Surrogate-model predictions

At the ML-DFT-HSE06 level, interstitial C next to interstitial Li in ceria (CeO2) in Fm-3m (remark: shallow levels aren't counted) shows a transition level (+5/+3) below E_c of 1.3 eV.